Machine-learning estimates, not calculations

estimated HSE06 gives Li_i–Si_Y in cubic O3Y2 (remark: shallow levels aren't counted) a trap level Et − Ev (2+/3+) of 0.44 eV.
ML-predicted HSE06 gives Y_Si–P_Si in α-quartz O2Si (remark: shallow levels aren't counted) a trap level Et − Ev (2-/0) of 6.66 eV.